Estimates, from a fitted model

# ML-estimated bulk modulus [gigapascals]; ML-estimated Vickers hardness [GPa]
Rh0.05Ir0.95: 350, 2.05
Co0.9Rh0.1: 190, 1.95
Sr3Sm10Fe6O27: 160, 8.2
Ge3P2: 48, 4.00